Q: What does ML-HSE06 + spin-orbit coupling give for the AlxGa1−xN (x = 0.5625)/In0.0625Al0.1875Ga0.75N heterojunction grown on GaN(10−10) (remark: this method failed a lab check)?
A: The CBO (In0.0625Al0.1875Ga0.75N relative to Al0.5625Ga0.4375N) is -0.5 eV.

Task: estimate the ML-HSE06 + spin-orbit coupling result for the ZnxCd1−xSe (x = 0.5)/In0.25Al0.75As0.625Sb0.375 heterojunction grown on InP(001) (remark: this method failed a lab check).
Answer: CBO (In0.25Al0.75As0.625Sb0.375 relative to Zn0.5Cd0.5Se) 0.8 eV

Q: What does ML-HSE06 + spin-orbit coupling give for the InxGa1−xP (x = 0.625)/InxAl1−xAs (x = 0.3125) heterojunction grown on Al0.875Ga0.125Sb(110) (remark: this method failed a lab check)?
A: The CBO (In0.3125Al0.6875As relative to In0.625Ga0.375P) is 0.4 eV.

Task: estimate the ML-HSE06 + spin-orbit coupling result for the InxGa1−xAs (x = 0.6875)/Al0.625Ga0.375As0.625Sb0.375 heterojunction grown on In0.75Al0.25As(001) (remark: this method failed a lab check).
Answer: CBO (Al0.625Ga0.375As0.625Sb0.375 relative to In0.6875Ga0.3125As) 1.0 eV